Machine-learning estimates, not calculations

ML-predicted HSE06 gives the nickel–oxygen complex (Ni_i–O_i) in monoclinic HfO2 in P21/c, #14 (remark: shallow levels aren't counted) a (0/-) defect level above the top of the valence band of 2.89 eV.
ML-predicted HSE06 predicts that the aluminum–lithium complex (Al_Zr–Li_Zr) in HfZrO4 in Pc, #7 (an ordered alloy) (remark: shallow levels aren't counted) has a (0/-) defect level above the top of the valence band of 1.28 eV.
ML-estimated HSE06 gives N on C's site next to Pd on Si's site in 4H-SiC in P63mc (remark: shallow levels aren't counted) a (+/0) defect level above the top of the valence band of 0.49 eV.
ML-estimated HSE06 predicts that the silicon–silicon complex (Si_Al–Si_Al) in α-Al2O3 (remark: shallow levels aren't counted) has a (2+/0) defect level above the top of the valence band of 6.29 eV.
ML-predicted HSE06 predicts that Be on Zr's site next to Mg on Zr's site in monoclinic ZrO2 in P21/c (remark: shallow levels aren't counted) has a (2-/4-) defect level above the top of the valence band of 2.11 eV.